Crystal; Symmetry; Theory; Refractive index at a wavelength of 589 nm
P22H12S4; C2/c, No. 15; ML-r2SCAN+rVV10 shifted to the HSE06 gap; 2.6